formula; symmetry; case; functional; remark; result
non-crystalline Sc-Al-Ga-O (cation ratio Sc:Al:Ga = 41:36:23); -; -; an ML model of a learned potential; -; mass per unit volume 3.7 g/cc
Ag3ZrNa3Se7; P-3, #147; (11-21) face; ML-r2SCAN; -; surface energy γ 0.3 J/m^2
AlGa7P8; F-43m, #216; point defect Zn_Ga; an ML model of the study of a defect (r2SCAN, against HSE06's band edges); further charges may be stable; defect formation energy (DFE) with EF at the center of the band gap, under defect-favoring growth conditions -0.1 eV
Sr3Mn/a-HfSiO4; -; -; ML-r2SCAN; a learned potential made the glass; unrelaxed W_sep 2.6 J/m^2